Sc5Co6Ni12Ir2Ru (space group R-3m) was studied in ML-r2SCAN meta-GGA, where its ΔH_f equals -0.29 eV atom⁻¹.
Within ML-r2SCAN meta-GGA, La2MnPt9 (space group P4/mmm) is found to have a plasma frequency of 3.80 eV.
CaScTaIr2 (space group I-4m2) was studied in ML-r2SCAN meta-GGA, where its bulk modulus B_0 equals 134 GPa.
Li16Si7O20(O2)2 (space group P1) was studied in ML-HSE06 hybrid DFT, where its estimated band gap equals 5.57 eV.